Properties predicted by machine learning for known or invented materials (not first-principles results)

tetragonal Mn4GeBi (P4/nmm) by ML-DFT-r2SCAN → bare plasma frequency ωpl 2.50 eV
hexagonal ScAuGe (P6_3/mmc) by ML-DFT-r2SCAN → bare plasma frequency ωpl 2.49 eV